ML estimates (not first-principles results)

[ML-r2SCAN+rVV10 with HSE06 band edges] Ag3SbSe2S2 (C2), P on S's site, in the growth that favours it most (remark: further charges may be stable): energy of defect formation with the Fermi level at the gap centre = 1.8 eV
[an ML model of the study of a defect (r2SCAN, against HSE06's band edges)] Sc2O3 (R-3c), interstitial Li (remark: further charges may be stable): ΔEf of the defect at midgap under optimal growth conditions for its formation = -0.8 eV
[ML-r2SCAN with HSE06 band edges] monoclinic BaHf2O5 (C2/m, #12), Al at the Hf position, at the chemical potential limit most favorable to the defect (remark: further charges may be stable): energy of defect formation with the Fermi level at the gap centre = 0.3 eV
[an ML model of the study of a defect (r2SCAN, against HSE06's band edges)] orthorhombic BaCaSi (Pnma, #62), H in an interstitial position (remark: further charges may be stable): ΔEf of the defect at midgap under optimal growth conditions for its formation = 0.4 eV
[an ML model of the study of a defect (r2SCAN, against HSE06's band edges)] tetragonal GaGeHgLiP4 (I-4, #82), Ag in an interstitial position (remark: further charges may be stable): ΔEf of the defect at midgap under optimal growth conditions for its formation = 1.5 eV
[ML-r2SCAN with HSE06 band edges] Cu2GaAlSe2Ba2 (C2), Cu vacancy, in the growth that favours it most (remark: further charges may be stable): energy of defect formation with the Fermi level at the gap centre = 0.3 eV
[an ML model of the study of a defect (r2SCAN+rVV10, against HSE06's band edges)] monoclinic Mg3SSe2 (Cc, #9), Zn at the Mg position (remark: further charges may be stable): ΔEf of the defect at midgap under optimal growth conditions for its formation = 0.1 eV
[an ML model of the study of a defect (r2SCAN, against HSE06's band edges)] tetragonal Al2AsP (P-4m2, #115), H in an interstitial position (remark: further charges may be stable): ΔEf of the defect at midgap under optimal growth conditions for its formation = 1.9 eV
[ML-r2SCAN+rVV10 with HSE06 band edges] AgZn2AlTe4 (I-42m), Mg on Zn's site, in the growth that favours it most (remark: further charges may be stable): energy of defect formation with the Fermi level at the gap centre = 0.1 eV
[ML-r2SCAN with HSE06 band edges] BiAsO4 (P21/m), Bi vacancy, in the growth that favours it most (remark: further charges may be stable): energy of defect formation with the Fermi level at the gap centre = 2.6 eV
[ML-r2SCAN with HSE06 band edges] rhombohedral As4CdGa4Se (R3m, #160), vacant Se site, at the chemical potential limit most favorable to the defect (remark: further charges may be stable): energy of defect formation with the Fermi level at the gap centre = 0.8 eV
[ML-r2SCAN+rVV10 with HSE06 band edges] tetragonal AgCdCuGeSe4 (I-4, #82), vanadium at the Cu position, at the chemical potential limit most favorable to the defect (remark: further charges may be stable): energy of defect formation with the Fermi level at the gap centre = 1.4 eV
[ML-r2SCAN with HSE06 band edges] tetragonal CuInS2 (I-42d, #122), Cl at the S position, at the chemical potential limit most favorable to the defect (remark: further charges may be stable): energy of defect formation with the Fermi level at the gap centre = 0.4 eV
[an ML model of the study of a defect (r2SCAN, against HSE06's band edges)] orthorhombic HgS4Zn3 (Pmn2_1, #31), Li at the Zn position (remark: further charges may be stable): ΔEf of the defect at midgap under optimal growth conditions for its formation = 0.0 eV
[an ML model of the study of a defect (r2SCAN, against HSE06's band edges)] hexagonal GaO19Ta7 (P-6c2, #188), Co in an interstitial position (remark: further charges may be stable): ΔEf of the defect at midgap under optimal growth conditions for its formation = -1.3 eV
[ML-r2SCAN with HSE06 band edges] BaSi2O2N2 (Pbcn), interstitial H, in the growth that favours it most (remark: further charges may be stable): energy of defect formation with the Fermi level at the gap centre = 1.0 eV
[an ML model of the study of a defect (r2SCAN+rVV10, against HSE06's band edges, with one trapped carrier's self-interaction removed)] orthorhombic AlISe (Pnma, #62), Si at the Al position (remark: further charges may be stable): ΔEf of the defect at midgap under optimal growth conditions for its formation = 1.1 eV
[ML-r2SCAN with HSE06 band edges] orthorhombic GaMg2N4P (Pmn2_1, #31), Fe at the Mg position, at the chemical potential limit most favorable to the defect (remark: further charges may be stable): energy of defect formation with the Fermi level at the gap centre = 1.0 eV
[ML-r2SCAN with HSE06 band edges] monoclinic Ag3NbO4 (C2/c, #15), N at the O position, at the chemical potential limit most favorable to the defect (remark: further charges may be stable): energy of defect formation with the Fermi level at the gap centre = 3.9 eV
[ML-r2SCAN+rVV10 with HSE06 band edges] ZnInCrS4 (Imma), In on Zn's site, in the growth that favours it most (remark: further charges may be stable): energy of defect formation with the Fermi level at the gap centre = -0.1 eV
[ML-r2SCAN with HSE06 band edges] FeAsS (P21/c), F on S's site, in the growth that favours it most (remark: further charges may be stable): energy of defect formation with the Fermi level at the gap centre = 2.4 eV
[ML-r2SCAN+rVV10 with HSE06 band edges] In8Ge4Te3S (Pmma), Te vacancy, in the growth that favours it most (remark: further charges may be stable): energy of defect formation with the Fermi level at the gap centre = 1.5 eV
[an ML model of the study of a defect (r2SCAN, against HSE06's band edges)] monoclinic O4Sr2 (C2/m, #12), Sb in an interstitial position (remark: further charges may be stable): ΔEf of the defect at midgap under optimal growth conditions for its formation = 5.2 eV
[ML-r2SCAN+rVV10 with HSE06 band edges] tetragonal CdTe2Zn (P-4m2, #115), Fe at the Cd position, at the chemical potential limit most favorable to the defect (remark: further charges may be stable): energy of defect formation with the Fermi level at the gap centre = 0.4 eV